ML estimates for materials that may not exist (not simulated directly):

Calculations on V(110)/MgBr2(0001) with ML-r2SCAN+rVV10 with HSE06 band edges (remark: this method failed a lab check) yield an n-type barrier height of 0.91 eV.
Calculations on amorphous In38Si34Ga15P13 oxide with ML-r2SCAN (remark: a learned potential made the glass) yield a DC dielectric constant of 8.7.
With ML-r2SCAN and r2SCAN+rVV10, we obtain for Pb2AuCl7 (P-1) a high-frequency dielectric constant ε_∞ of 4.70.
With ML-HSE06, we obtain for the BeAl2SiAs4(102) surface (I-42m) (from the bulk band edges) an ionization energy of 5.67 eV.